At the ML-r2SCAN+rVV10 with HSE06 band edges level, tetragonal MnO$_{2}$(110) on cubic Si(111), fit 2 shows a valence band offset ΔE$_{v}$ (positive if lower in Si) of -1.01 eV.

At the ML-r2SCAN+rVV10 with HSE06 band edges level, hexagonal BeO(10-10) on cubic GaAs(110), fit 3 shows a valence band offset ΔE$_{v}$ (positive if lower in GaAs) of -3.79 eV.

According to ML-r2SCAN+rVV10 with HSE06 band edges, orthorhombic TaVO$_{5}$(010) on hexagonal ZnS(10-10) [4H polytype] has a valence band offset ΔE$_{v}$ (positive if lower in ZnS) of -2.36 eV.

At the ML-r2SCAN+rVV10 with HSE06 band edges level, cubic Sc$_{2}$O$_{3}$(110) on tetragonal Bi$_{2}$O$_{2}$Se(101) shows a valence band offset ΔE$_{v}$ (positive if lower in Bi$_{2}$O$_{2}$Se) of -1.87 eV.

At the ML-r2SCAN+rVV10 with HSE06 band edges level, cubic C(110) on tetragonal Sr$_{4}$P$_{2}$O(110) shows a valence band offset ΔE$_{v}$ (positive if lower in Sr$_{4}$P$_{2}$O) of -1.51 eV.

According to ML-r2SCAN+rVV10 with HSE06 band edges, cubic Na$_{2}$Se(111) on orthorhombic CoAsS(120) has a valence band offset ΔE$_{v}$ (positive if lower in CoAsS) of -0.12 eV.

At the ML-r2SCAN+rVV10 with HSE06 band edges level, trigonal Se(10-10) on orthorhombic CaSc$_{2}$O$_{4}$(001), fit 2 shows a valence band offset ΔE$_{v}$ (positive if lower in CaSc$_{2}$O$_{4}$) of 1.51 eV.

According to ML-r2SCAN+rVV10 with HSE06 band edges, Pa-3 PtAs2(100) on R3m GeTe(11-20) has a valence band offset ΔE$_{v}$ (positive if lower in GeTe) of -0.49 eV.

According to ML-r2SCAN+rVV10 with HSE06 band edges, P-4m2 AlGaAs2(100) [zincblende (110)] on R3m MoS2(0001) has a valence band offset ΔE$_{v}$ (positive if lower in MoS$_{2}$) of 0.22 eV.

According to ML-r2SCAN+rVV10 with HSE06 band edges, Pm-3m KMgH3(110) on I-42d AgGaTe2(101) has a valence band offset ΔE$_{v}$ (positive if lower in AgGaTe$_{2}$) of -1.81 eV.

According to ML-r2SCAN+rVV10 with HSE06 band edges, rock-salt LiI(110) on pyrochlore La$_{2}$Zr$_{2}$O$_{7}$(110) has a valence band offset ΔE$_{v}$ (positive if lower in La$_{2}$Zr$_{2}$O$_{7}$) of 1.42 eV.

At the ML-r2SCAN+rVV10 with HSE06 band edges level, monoclinic TiS$_{3}$(001) on cubic Mg$_{2}$Ge(111) shows a valence band offset ΔE$_{v}$ (positive if lower in Mg$_{2}$Ge) of -0.67 eV.

According to ML-r2SCAN+rVV10 with HSE06 band edges, Fm-3m Cs2GeF6(111) on P3121 GaAsO4(0001) has a valence band offset ΔE$_{v}$ (positive if lower in GaAsO$_{4}$) of -1.71 eV.

According to ML-r2SCAN+rVV10 with HSE06 band edges, tetragonal K$_{2}$PdCl$_{4}$(001) on monoclinic ZnWO$_{4}$(010) has a valence band offset ΔE$_{v}$ (positive if lower in ZnWO$_{4}$) of 1.93 eV.

According to ML-r2SCAN+rVV10 with HSE06 band edges, orthorhombic Sr$_{2}$Sn(100) on orthorhombic CaZrO$_{3}$(001) has a valence band offset ΔE$_{v}$ (positive if lower in CaZrO$_{3}$) of 4.56 eV.

According to ML-r2SCAN+rVV10 with HSE06 band edges, cubic TiPtGe(110) on hexagonal MoSe$_{2}$(0001) has a valence band offset ΔE$_{v}$ (positive if lower in MoSe$_{2}$) of 0.50 eV.

At the ML-r2SCAN+rVV10 with HSE06 band edges level, P-3m1 Hf2N2S(01-11) on Pnma LaInO3(100) shows a valence band offset ΔE$_{v}$ (positive if lower in LaInO$_{3}$) of 2.41 eV.

At the ML-r2SCAN+rVV10 with HSE06 band edges level, Pa-3 FeS2(100) on P-3m1 BaMg2As2(0001) shows a valence band offset ΔE$_{v}$ (positive if lower in BaMg$_{2}$As$_{2}$) of -1.16 eV.

At the ML-r2SCAN+rVV10 with HSE06 band edges level, rhombohedral Ca$_{2}$AsI(0001) on tetragonal Cu$_{2}$CdSnS$_{4}$(001) shows a valence band offset ΔE$_{v}$ (positive if lower in Cu$_{2}$CdSnS$_{4}$) of 0.07 eV.

According to ML-r2SCAN+rVV10 with HSE06 band edges, tetragonal AlGaAs$_{2}$(001) [zincblende (100)] on half-Heusler TaRuSb(110) has a valence band offset ΔE$_{v}$ (positive if lower in TaRuSb) of -0.25 eV.

At the ML-r2SCAN+rVV10 with HSE06 band edges level, R-3m CaCN2(11-20) on Cmcm BaPdS2(110) shows a valence band offset ΔE$_{v}$ (positive if lower in BaPdS$_{2}$) of -0.70 eV.

At the ML-r2SCAN+rVV10 with HSE06 band edges level, trigonal MgCl$_{2}$(0001) on cubic SrF$_{2}$(110), fit 2 shows a valence band offset ΔE$_{v}$ (positive if lower in SrF$_{2}$) of -0.30 eV.

At the ML-r2SCAN+rVV10 with HSE06 band edges level, orthorhombic Ag$_{3}$PS$_{4}$(100) on monoclinic Zn$_{3}$Mo$_{2}$O$_{9}$(10-2) shows a valence band offset ΔE$_{v}$ (positive if lower in Zn$_{3}$Mo$_{2}$O$_{9}$) of 1.42 eV.

According to ML-r2SCAN+rVV10 with HSE06 band edges, C2/c Li3TaO4(001) on F-43m BAs(110) has a valence band offset ΔE$_{v}$ (positive if lower in BAs) of -3.87 eV.